Machine-learning estimates, not calculations

## m-HfO2, (P_Hf + C_i) complex
ML-predicted hybrid DFT (HSE06) results
association energy (neutral defects, positive if bound): 3.05 eV

## 4H-SiC [P63mc], vacancy of C next to interstitial Si
surrogate hybrid DFT (HSE06) results
association energy (V_C⁰ + Si_i⁺² -> (V_C-Si_i)⁺², positive if bound): 4.25 eV